Estimated by a model fitted to DFT

Compound & Theory & Remark & Work of separation [J/m²] \\
\hline
monoclinic Cu$_{2}$SnS$_{3}$(010) covered by cubic BaF$_{2}$(110) & estimated r2SCAN+rVV10 & - & 0.61 \\
δ-Ni$_{2}$Si(100) covered by cubic PmPo(100) & estimated r2SCAN+rVV10 & - & 2.2 \\
orthorhombic BaTiO$_{3}$(100) covered by rhombohedral NiS(11-20) & estimated r2SCAN+rVV10 & this method failed a lab check: work of separation & 0.8 \\
rhombohedral NaLuS$_{2}$(10-14) covered by orthorhombic Ir$_{2}$Si(010) & estimated r2SCAN+rVV10 & this method failed a lab check: work of separation & 1.22 \\
Fm-3m Ni(110) on Pna21 BiInO3(010) & estimated r2SCAN+rVV10 & this method failed a lab check: work of separation & 2.17 \\
Fd-3m LiZn(100) on P-6m2 MoP(0001) & estimated r2SCAN+rVV10 & - & 2.97 \\
P-3m1 SnSe2(0001) on Fm-3m Li2Te(111) & estimated r2SCAN+rVV10 & - & 0.35 \\
Pm-3m TmMg(100) on P63/mmc V2AlC(10-10) & estimated r2SCAN+rVV10 & - & 2.46 \\
P-3m1 TiTe2(0001) on I4/mmm SrGa4(101) & estimated r2SCAN+rVV10 & - & 0.91 \\
anti-bixbyite Mg$_{3}$P$_{2}$(100) covered by tetragonal InGaAs$_{2}$(001) [zincblende (100)] & estimated r2SCAN+rVV10 & - & 1.03 \\
rhombohedral KLaTe$_{2}$(10-14) covered by tetragonal InBi(001) & estimated r2SCAN+rVV10 & this method failed a lab check: work of separation & 0.38 \\
trigonal Sc$_{2}$C(01-11) covered by B2 YAg(100) & estimated r2SCAN+rVV10 & - & 1.85 \\
rhombohedral NiTiO$_{3}$(10-11) covered by hexagonal LaZn$_{5}$(11-21) & estimated r2SCAN+rVV10 & this method failed a lab check: work of separation & 1.49 \\
cubic Fe(110) covered by bcc Li(100) & estimated r2SCAN+rVV10 & - & 2.5 \\
orthorhombic CaCl$_{2}$(110) covered by monoclinic La$_{2}$Si$_{2}$O$_{7}$(001) & estimated r2SCAN+rVV10 & - & 1.07 \\
rhombohedral YOF(01-12) covered by tetragonal Nb$_{5}$Ge$_{3}$(211) & estimated r2SCAN+rVV10 & this method failed a lab check: work of separation & 1.32 \\
stannite Cu$_{2}$CdGeTe$_{4}$(001) covered by cubic ScN(100) & estimated r2SCAN+rVV10 & - & 0.94 \\
hexagonal VB$_{2}$(10-11) covered by cubic AuZn(111) & estimated r2SCAN+rVV10 & - & 2.17 \\
P42/mnm Ti2N(110) on P63/mmc PdTe(10-11) & estimated r2SCAN+rVV10 & - & 3.65 \\
trigonal Si$_{3}$N$_{4}$(10-10) covered by L12 NbIr$_{3}$(110) & estimated r2SCAN+rVV10 & this method failed a lab check: work of separation & 3.69 \\
CuAu(101) on Nb2C(0001) (anti-CdI2 structure) & estimated r2SCAN+rVV10 & this method has passed no lab check, and failed one on pairs that react & 3.97 \\
tetragonal HfO$_{2}$(001) covered by orthorhombic IrGe(001) & estimated r2SCAN+rVV10 & this method failed a lab check: work of separation & 0.89 \\
Pbcn W2C(010) on R-3c TeO3(01-12) & estimated r2SCAN+rVV10 & this method failed a lab check: work of separation & 6.6 \\
rock-salt LiF(100) covered by spinel ZnCr$_{2}$O$_{4}$(100) & estimated r2SCAN+rVV10 & - & 0.53 \\